# Neural-network predictions for materials that may not exist

Crystal & Functional & Remark & Mass per unit volume [g/cm^3] \\
\hline
amorphous Ca43Zr29Co28 oxide & ML-r2SCAN+rVV10 & a learned potential made the glass & 4.4 \\
amorphous As$_{7}$Ge$_{6}$Se$_{5}$Te$_{82}$ & ML-r2SCAN+rVV10 & a learned potential made the glass & 5.5 \\
amorphous SiO$_{2}$-P$_{2}$O$_{5}$ (27.4 mol% P$_{2}$O$_{5}$, balance SiO$_{2}$) & ML-r2SCAN+rVV10 & a learned potential made the glass & 2.4 \\
amorphous Ta71Zr29 oxide & ML-r2SCAN+rVV10 & a learned potential made the glass & 7.1 \\
amorphous Ge$_{38}$Sb$_{40}$Se$_{22}$ & ML-r2SCAN+rVV10 & a learned potential made the glass & 5.5 \\
amorphous B$_{2}$O$_{3}$-SiO$_{2}$-Al$_{2}$O$_{3}$ (36.6 mol% B$_{2}$O$_{3}$ and 4.2 mol% Al$_{2}$O$_{3}$, balance SiO$_{2}$) & ML-r2SCAN+rVV10 & a learned potential made the glass & 2.0 \\
amorphous Nb$_{2}$O$_{5}$-Sc$_{2}$O$_{3}$-Al$_{2}$O$_{3}$ (37 mol% Sc$_{2}$O$_{3}$ and 12 mol% Al$_{2}$O$_{3}$, balance Nb$_{2}$O$_{5}$) & ML-r2SCAN+rVV10 & a learned potential made the glass & 4.3 \\
amorphous Ag$_{7}$Hf$_{20}$Se$_{54}$Te$_{19}$ & ML-r2SCAN+rVV10 & a learned potential made the glass & 6.9 \\